Estimated by a model fitted to DFT

| Formula | Theory | Remark | Interface separation energy [J/m2] |
|---|---|---|---|
| hexagonal ScB$_{2}$(0001)/rhombohedral PdCoO$_{2}$(0001) | ML-r2SCAN+rVV10 | - | 6.6 |
| trigonal Nd$_{2}$O$_{2}$Se(0001)/hexagonal InN(0001)A | ML-r2SCAN+rVV10 | - | 1.83 |
| body-centered cubic Ta(110)/hexagonal NdGa$_{2}$(0001) | ML-r2SCAN+rVV10 | - | 3.49 |
| orthorhombic Cu$_{2}$SnTe$_{3}$(010)/cubic MgRh$_{2}$O$_{4}$(110) | ML-r2SCAN+rVV10 | this method failed a lab check: work of separation | 1.64 |
| tetragonal Ti$_{5}$Se$_{4}$(100)/monoclinic Ba$_{2}$ZnO$_{3}$(001) | ML-r2SCAN+rVV10 | this method failed a lab check: work of separation | 0.73 |
| tetragonal Ta$_{3}$B$_{2}$(100)/orthorhombic ScAlN$_{2}$(100) [wurtzite (11-20)] | ML-r2SCAN+rVV10 | this method failed a lab check: work of separation | 2.55 |
| Pm-3m TbHg(110) on Im-3m Mo(110) | ML-r2SCAN+rVV10 | - | 3.21 |
| monoclinic Pt$_{5}$Se$_{4}$(001)/cubic ScPdSb(110) | ML-r2SCAN+rVV10 | this method failed a lab check: work of separation | 1.8 |